Machine-learning estimates, not calculations

{"compound": "Fm-3m RbH(110) covered by P4/mbm V3B2(201)", "method": "estimated r²SCAN+rVV10", "remark": "this method failed a lab check: work of separation", "work of separation [J/m²]": 1.38}
{"compound": "Fm-3m TiN(100) covered by P4/mmm NbRu(110)", "method": "estimated r²SCAN+rVV10", "work of separation [J/m²]": 3.03}
{"compound": "I4/mcm Ta5Ge3(101) on Fm-3m VH2(111)", "method": "estimated r²SCAN+rVV10", "work of separation [J/m²]": 2.95}
{"compound": "P4/mmm TiAl(001) covered by P-3m1 ZrTe2(0001)", "method": "estimated r²SCAN+rVV10", "work of separation [J/m²]": 2.09}
{"compound": "P63/mmc PtSb(10-11) on F-43m CuI(100)", "method": "estimated r²SCAN+rVV10", "remark": "this method failed a lab check: work of separation", "work of separation [J/m²]": 0.84}
{"compound": "Ir(001) on a HfSi2(101) substrate", "method": "estimated r²SCAN+rVV10", "remark": "this method has passed no lab check, and failed one on pairs that react", "work of separation [J/m²]": 5.13}
{"compound": "Pm-3m HfIr3(100) covered by Fm-3m YSe(100)", "method": "estimated r²SCAN+rVV10", "work of separation [J/m²]": 3.57}
{"compound": "Fd-3m ZrW2(110) covered by I-42m V3S(100)", "method": "estimated r²SCAN+rVV10", "work of separation [J/m²]": 4.58}
{"compound": "F-43m InAs(110) covered by Fm-3m Ir(110)", "method": "estimated r²SCAN+rVV10", "remark": "this method failed a lab check: work of separation", "work of separation [J/m²]": 2.77}
{"compound": "Fm-3m KH(110) covered by Pnna SnWO4(010)", "method": "estimated r²SCAN+rVV10", "work of separation [J/m²]": 1.1}
{"compound": "R-3 BaSnF6(01-12) covered by Pm-3m TiRe(110)", "method": "estimated r²SCAN+rVV10", "remark": "this method failed a lab check: work of separation", "work of separation [J/m²]": 1.38}
{"compound": "P42/nmc HfO2(101) covered by R-3m RbLaO2(0001)", "method": "estimated r²SCAN+rVV10", "work of separation [J/m²]": 0.37}